* Ag9Sn2Sr(0001) slab (space group #166): ML-r2SCAN surface energy γ 0.74 J m⁻²